Estimated by a model fitted to DFT

[ML-predicted r2SCAN+rVV10] orthorhombic Ru4Si3(001)/cubic ZrB12(100) interface: work of separation = 3.6 J/m²
[ML-predicted r2SCAN+rVV10] pyrite-type CuS2(110)/monoclinic Pt5Se4(001) interface: work of separation = 0.7 J/m²